Estimates for ideal, clean interfaces

* CoPt (100)/SnO₂ (110) junction: ML-r2SCAN+rVV10 (remark: this method failed a lab check: work of separation) separation work 1.6 J m⁻²